Properties predicted by machine learning for materials that may not exist (not simulated directly)

At the ML-r2SCAN + spin-orbit coupling level, C$_{31}$H$_{41}$BrCuN$_{5}$O (No. 1) shows a valence-band spin-splitting energy of 1.75 meV. At the ML-r2SCAN + spin-orbit coupling level, potassium silver cobalt fluoride (KAg$_{2}$CoF$_{6}$) (No. 148) shows a valence-band spin-splitting energy of 0.00 meV. At the ML-r2SCAN + spin-orbit coupling level, PbGe2I6 (R-3m) shows a valence-band spin-splitting energy of 0.00 meV. According to ML-r2SCAN + spin-orbit coupling, indium gallium neptunium chloride (In$_{2}$GaNpCl$_{6}$) (No. 146) has a valence-band spin-splitting energy of 5.93 meV.